crystal, symmetry, case, functional, remark, result
Mo, -, dilute Si solute, ML-r2SCAN, -, solution energy relative to the elemental solute -0.54 eV
Zr9Zn8Fe6Ni6Pt3, P-1, -, ML-r2SCAN, -, enthalpy of formation -0.40 eV per atom
As6P4O25 (001), "C2/m, No. 12", -, ML-r2SCAN, -, surface formation energy 0.69 J/m²
Ca2Si4S5O5 (112), "Cmce, No. 64", -, ML-r2SCAN+rVV10, -, VBM depth below vacuum 5.78 eV
NbWB2 (010), "Amm2, No. 38", -, ML-r2SCAN, -, work function Φ 4.18 eV
magnesium in nickel at 550 K, -, -, ML-r2SCAN, -, ΔG_seg at grain boundaries -0.58 eV
amorphous Co88P12 oxide, -, -, ML-r2SCAN with HSE06's shift, a learned potential made the glass; this method failed a lab check, predicted optical band gap E_g from the Tauc plot 3.77 eV
Fe3Ir5, P312, -, ML-PBEsol, -, bulk resistivity at room temperature 51 micro-ohm cm
HfW2As2, P4/mbm, -, ML-r2SCAN, -, compression modulus 184 GPa
Sr2CaNi3Ge6O18 (001), "P-1, No. 2", from the bulk band edges, ML-r2SCAN+U, -, VBM depth below vacuum 5.58 eV
WNb2C3 (10-12), "P-3m1, No. 164", -, ML-r2SCAN, -, meta-GGA (r2SCAN) adsorption energy for *H -0.03 eV
Dy2Pd2La, "P4/mbm, No. 127", -, ML-r2SCAN, -, intraband plasma energy at the r2SCAN level 2.90 eV
LiAl2TaNp2N6, C2221, -, ML-r2SCAN, -, compression modulus 193 GPa
TaNb2Co9, "R-3m, No. 166", -, ML-r2SCAN, -, enthalpy of formation -0.02 eV per atom
KDyCl4, P-1, -, ML-r2SCAN+rVV10, -, shear modulus 10.8 GPa
Hg2Ni3TeO8 (10-11), "R-3m, No. 166", -, ML-r2SCAN, -, VBM depth below vacuum 5.13 eV